Approximate values from a learned model for possibly hypothetical materials (not calculations):

ML-r2SCAN+rVV10 gives amorphous 46.5HfO2·37.2ZrO2·16.3Y2O3 (remark: a learned potential made the glass) a formation energy E_f of -3.76 eV/atom. ML-r2SCAN+rVV10 predicts that amorphous Ni48Si34Y18 oxynitride with 26% N (remark: a learned potential made the glass) has a formation energy E_f of -2.19 eV/atom. ML-DFT-r2SCAN predicts that Cu73Ni16Zr11 glass (remark: a learned potential made the glass) has a formation energy E_f of -0.03 eV/atom. ML-DFT-r2SCAN predicts that amorphous Ti45Zr37Ni18 (remark: a learned potential made the glass) has a formation energy E_f of -0.03 eV/atom. ML-r2SCAN+rVV10 predicts that amorphous Fe81Y11Ca8 oxynitride with 47% N (remark: a learned potential made the glass) has a formation energy E_f of -1.30 eV/atom. ML-r2SCAN+rVV10 gives amorphous Al14Nb86 (remark: a learned potential made the glass) a formation energy E_f of 0.06 eV/atom. ML-r2SCAN+rVV10 gives amorphous Te0.64Zn0.36O0.656N0.656 (remark: a learned potential made the glass) a formation energy E_f of -0.66 eV/atom. ML-DFT-r2SCAN predicts that Zr77Mo14B9 glass (remark: a learned potential made the glass) has a formation energy E_f of 0.05 eV/atom.